{"formula": "Ba3SrIn2Te2S5", "sg": "P4/mbm", "xc": "ML-r²SCAN+rVV10", "effective mass (holes) [m_e]": 1.1}
{"formula": "KBaYWO6", "sg": "F-43m", "xc": "ML-HSE06 with spin-orbit coupling where it matters, averaged at 300 K, over all directions", "HSE06 mean hole effective mass m_h* [m_e]": 2.4}
{"formula": "Rb3Nb5O14", "sg": "P31m", "xc": "ML-r2SCAN", "effective mass (holes) [m_e]": 5}
{"formula": "CsCaMgFeGe4O12", "sg": "C2", "xc": "ML-r²SCAN+U", "effective mass (holes) [m_e]": 10}
{"formula": "BeSnAsP", "sg": "C2/m", "xc": "ML-r2SCAN", "effective mass (holes) [m_e]": 0.3}
{"formula": "Ac3AlCrWO10", "sg": "Pnnm", "xc": "ML-r²SCAN+U", "effective mass (holes) [m_e]": 6}
{"formula": "hilgardite-type Eu2B5O9Br", "xc": "ML-r2SCAN", "effective mass (holes) [m_e]": 48}
{"formula": "Na8Mg3Mn2Br22", "sg": "P3", "xc": "ML-r²SCAN+U+rVV10", "effective mass (holes) [m_e]": 5}
{"formula": "TlAgTeF6", "sg": "P3", "xc": "ML-r2SCAN", "effective mass (holes) [m_e]": 12}
{"formula": "Li2Fe2TeS7O20", "sg": "P-1", "xc": "ML-r²SCAN+U", "effective mass (holes) [m_e]": 30}
{"formula": "Hf3Ti2Te4O6", "sg": "I23", "xc": "ML-r2SCAN", "effective mass (holes) [m_e]": 0.5}
{"formula": "BaMn(PO4)F2", "sg": "P21/c", "xc": "ML-r²SCAN+U", "effective mass (holes) [m_e]": 5}